Values estimated by a neural network for materials that may not exist (not first-principles results)

compound; space group; system; theory; surface energy [J/m2]
Rb3VS4(1 1 1) surface; I-43m; -; ML-DFT (r2SCAN); 0.2
Mg2Rh5B2As; P4/mbm; (221) surface; ML-DFT (r2SCAN); 1.6
ZnCd2As3Se3(0 0 1) surface; P4_2/nmc; -; ML-r2SCAN+rVV10; 0.4
Sc6Cu2Ga(0 1 0) surface; Immm; -; ML-DFT (r2SCAN); 1.4
UAl(1 1 1) surface; Pm-3m; -; ML-DFT (r2SCAN); 1.5
half-Heusler TiRhBi(1 0 0) surface; -; -; ML-DFT (r2SCAN); 1.5
YbCrGaIrSe6(1 0 -1) surface; P1; -; ML-DFT (r2SCAN); 0.5
NdIr2Tl2C; I4/mmm; (110) surface; ML-DFT (r2SCAN); 0.7
ThRu2In10(0 1 0) surface; Cmcm; -; ML-DFT (r2SCAN); 0.8
Cd7Cr22S40(0 1 0) surface; C2; -; ML-DFT (r2SCAN); 0.9
TiW2C3; P63/mmc; (0001) surface; ML-DFT (r2SCAN); 3.7
Ga2GeO5(1 1 1) surface; C2/c; -; ML-DFT (r2SCAN); 1.3
Tl3Zn(01-12) surface; R-3m; -; ML-DFT (r2SCAN); 0.3
Sr2AuBi2; C2/m; (110) surface; ML-DFT (r2SCAN); 0.5
MnRh3Sb4(1 3 0) surface; Pmc2_1; -; ML-DFT (r2SCAN); 1.0
RbReO4; I41/amd; (114) surface; ML-DFT (r2SCAN); 0.2